Machine-learning estimates, not calculations

{"formula": "Immm Nb3B4(001) on Pa-3 PdSb2(110)", "xc": "estimated r2SCAN+rVV10", "interface separation energy [J m⁻²]": 3.34}
{"formula": "NiSb₂(010) with an AlTi₄N₃(0001) overlayer", "xc": "estimated r2SCAN+rVV10", "interface separation energy [J m⁻²]": 2.9}
{"formula": "CaGe₂O₅(101̄) with a tetragonal ZrO₂(001) overlayer", "xc": "estimated r2SCAN+rVV10", "interface separation energy [J m⁻²]": 1.98}
{"formula": "P63/mmc BN(0001) on P-3m1 AgScSe2(10-10)", "xc": "estimated r2SCAN+rVV10", "interface separation energy [J m⁻²]": 0.26}
{"formula": "Ba₅Nb₄O₁₅(0001) with a CaF₂(111) overlayer", "xc": "estimated r2SCAN+rVV10", "interface separation energy [J m⁻²]": 0.43}
{"formula": "WC(101̄0) with a fcc Co(111) overlayer", "xc": "estimated r2SCAN+rVV10", "interface separation energy [J m⁻²]": 4.94}
{"formula": "RuS₂(100) with a PtGe₂(110) overlayer", "xc": "estimated r2SCAN+rVV10", "remark": "this method failed a lab check: work of separation", "interface separation energy [J m⁻²]": 1.31}
{"formula": "RbF(100) with an YIr₂(100) overlayer", "xc": "estimated r2SCAN+rVV10", "remark": "this method failed a lab check: work of separation", "interface separation energy [J m⁻²]": 0.82}